Ga3MnIr4 [I4/mmm] by ML-r2SCAN -> rms Fermi velocity 7.69 ×10⁵ m/s
V3CrIr6 [P21/m, No. 11] by ML-r2SCAN -> resistivity times mean free path along worst axis 29.5 ×10⁻¹⁶ Ω m²